Learned estimates of DFT results for possibly hypothetical materials (not calculations):

* CoTaO8 (P-31c, no. 163): ML-DFT-r2SCAN C33 81 GPa
* CaNiIn2 (Cmcm): ML-DFT-r2SCAN C33 92 GPa